# Values estimated by a neural network for real and hypothetical materials (not simulated directly)

Task: estimate the ML-r²SCAN+rVV10 result for Na(110) on Bi2O3(−101) (bismite structure) (remark: this method failed a lab check).
Answer: interface separation energy 0.7 J m⁻²

Q: What does ML-r²SCAN give for AlCoZn5 (space group P4/mmm)?
A: The Drude plasma frequency is 4.8 eV.

Q: What does ML-r²SCAN give for Mo4TaTiSc4C10 (space group R-3m, rhombohedral)?
A: The B0 is 265 GPa.

Task: estimate the ML-HSE06 + SOC result for the junction between In0.1875Al0.6875Ga0.125N and In0.3125Al0.4375Ga0.25N grown on GaN(0001) (remark: this method failed a lab check).
Answer: valence band step from the second layer to the first layer -0.4 eV

Task: estimate the ML-r²SCAN result for HfY3SrN5 (space group Immm, orthorhombic) (at 300 K).
Answer: isotopically pure κph 7 W/(m K)

Q: What does ML-HSE06 + SOC give for In0.1875Al0.75Ga0.0625As0.1875P0.8125/In0.5625Al0.4375As0.3125P0.6875 on GaAs(001) (remark: this method failed a lab check)?
A: The conduction band step from the first layer to the second layer is 0.3 eV.

Q: What does an ML model of the study of adsorption in HSE06 (starting from r²SCAN's structures) give for the (001) surface of Ba7P3N (space group Cmcm)?
A: The OH adsorption energy (HSE06) is -2.1 eV.

Task: estimate the ML-HSE06 + SOC result for the junction between In0.3125Ga0.6875As0.6875P0.3125 and Hg0.3125Zn0.6875S0.6875Se0.3125 grown on GaAs(001) (remark: this method failed a lab check).
Answer: valence band step from the second layer to the first layer 0.8 eV

Task: estimate the ML-r²SCAN result for the interface between ZrOs2 and H-terminated diamond (111).
Answer: interfacial energy σ 1.3 J m⁻²

Task: estimate the ML-r²SCAN result for a (0 2 1)-oriented surface of SnAl2Ni13S16 (space group Pmm2, orthorhombic).
Answer: specific surface energy 0.6 J m⁻²

Q: What does ML-HSE give for a (0 1 -1)-oriented surface of Pb4Ag2O7 (space group P-1, triclinic) (from the bulk band edges)?
A: The ionization energy is 5.8 eV.

Q: What does ML-r²SCAN+rVV10 with HSE06 band edges give for a film of InGaP2 (001) (P-4m2) [zincblende (100)] on Si (111) (Fd-3m)?
A: The valence band step from the substrate to the film is -0.2 eV.

Q: What does ML-r²SCAN with HSE06 band edges give for the point defect Sb_Sn in Sn2ZnO5 (space group Cmcm, orthorhombic) (in the growth that favours it most) (remark: further charges may be stable)?
A: The formation energy for EF in the middle of the band gap is -1.2 eV.

Q: What does ML-r²SCAN give for Sn on GaN(000-1)?
A: The interfacial energy σ is 1.2 J m⁻².

Task: estimate the ML-r²SCAN+rVV10 result for a (1 0 0)-oriented surface of Ga7YSb2P6 (space group Pbca, orthorhombic) (from the bulk band edges).
Answer: ionization energy 4.8 eV

Task: estimate the ML-r²SCAN result for PtPd3Al8Ca (space group C2/m, monoclinic).
Answer: shear elastic modulus 57 GPa

Task: estimate the ML-GGA-PBEsol result for ScY4As5 (space group I4/m, tetragonal).
Answer: electrical resistivity at 300 K 24 μΩ·cm

Task: estimate the ML-HSE result for amorphous Ge0.1Si0.19S0.71 (remark: a learned potential made the glass).
Answer: predicted bandgap without tail states 3.4 eV

Q: What does ML-r²SCAN give for Mg2ZnSc (space group C2/m, monoclinic)?
A: The shear elastic modulus is 31 GPa.

Q: What does ML-HSE give for ordered Zn0.25Cd0.75Si0.25Sn0.75As0.5P1.5 (space group C2, monoclinic)?
A: The predicted E_gap is 1.4 eV.

Task: estimate the ML-r²SCAN+rVV10 result for the ZnGa2O4 (110) (Fd-3m)/Nb2O5 (001) (C2/c) interface, coincidence cell 2 (remark: this method failed a lab check).
Answer: work of separation per unit area 1.4 J m⁻²

Q: What does ML-r²SCAN+U give for PaInBa2O6 (space group Fm-3m, cubic)?
A: The B0 is 139 GPa.

Q: What does ML-r²SCAN with HSE06 band edges give for the point defect In_i in Ti2In2O7 (space group Fd-3m, cubic) (in the growth that favours it most) (remark: further charges may be stable)?
A: The formation energy for EF in the middle of the band gap is 0.5 eV.

Task: estimate the ML-r²SCAN result for the neutral point defect V_Ca in brownmillerite Al2Ca2O5 (Ca-rich).
Answer: formation energy 8.8 eV